Surrogate-model predictions

Crystal; Symmetry; System; Functional; Remark; Result
m-HfO2; -; O–La defect pair (O(i)–La(Hf)); ML-estimated HSE06; shallow levels aren't counted; (+/0) donor level above the valence band 1.22 eV
4H-SiC; P63mc; Ti–Cl defect pair (Ti(Si)–Cl(Si)); estimated HSE06; shallow levels aren't counted; (2+/+) double donor level above the valence band 1.19 eV
m-ZrO2; -; Sn–Fe defect pair (Sn(Zr)–Fe(Zr)); ML-HSE06; shallow levels aren't counted; (0/−) acceptor level above the valence band 1.28 eV
wurtzite GaN; -; Y–C defect pair (Y(Ga)–C(N)); ML-estimated HSE06; shallow levels aren't counted; (0/−) acceptor level above the valence band 1.4 eV